Machine-learning estimates, not calculations

Calculations on P63/mmc Mg(0001) on I41/a CaWO4(001) with ML-predicted r2SCAN+rVV10 (remark: this method failed a lab check: work of separation) yield an ideal work of separation of 0.54 J m-2.
With ML-predicted r2SCAN+rVV10, we obtain for hexagonal MnAs(10-10) on top of tetragonal ThOTe(001) (remark: this method failed a lab check: work of separation) an ideal work of separation of 0.36 J m-2.